Predictions of a model fitted to DFT for known or invented materials.

We ran ML-r²SCAN on Ge and Ni on each other's sites in NiGe (space group Pnma) (charge: 0) and found that its close anti-site pair energy is 2.67 eV.
When orthorhombic Ag1 Hf2 N3 (space group Cmc2_1) is calculated with ML-r²SCAN, the enthalpy of formation is -1.23 eV per atom.
We ran ML-r²SCAN on amorphous aluminum lanthanum silicon oxide (Al0.56La0.36Si0.08O1.54) (remark: a learned potential made the glass) and found that its estimated E_gap (incl. tail states) is 4.19 eV.
When a film of TiNi2Ga on SiGe (110) is calculated with ML-r²SCAN, the specific interface energy γi is 0.53 J/m^2.
When amorphous Se-Ge-Te-S (9 at.% Ge, 4 at.% Te and 4 at.% S, balance Se) is calculated with ML-r²SCAN+rVV10 (remark: a learned potential made the glass), the formation energy is 0.02 eV per atom.
We ran ML-G0W0 with spin-orbit coupling on orthorhombic zinc silicon arsenide (space group I2_12_12_1) and found that its estimated band gap is 1.76 eV.
When the (130) surface of GaS (space group Pnnm) is calculated with ML-r²SCAN+rVV10, the E_surf is 0.62 J/m^2.
We ran ML-r²SCAN on trigonal Li2 V9 Y7 (space group P-31m) and found that its enthalpy of formation is 0.15 eV per atom.
When tetragonal B2 Ru5 Ta1 Y2 (space group P4/mbm) is calculated with ML-r²SCAN, the enthalpy of formation is -0.52 eV per atom.
When monoclinic Bi1 Cu1 O3 (space group C2/m) is calculated with ML-r²SCAN, the modulus of rigidity (G) is 28.9 GPa.
When a PbS (110) (Fm-3m)/SrZnO2 (001) (Pnma) junction, fit 2 is calculated with ML-r²SCAN+rVV10 (remark: this method failed a lab check), the work of separation is 0.91 J/m^2.
We ran ML-r²SCAN on Rb2SiTe3 (space group Cc) and found that its isotopically pure average lattice thermal conductivity at 300 K (r2SCAN, BTE) is 0.266 W/(m K).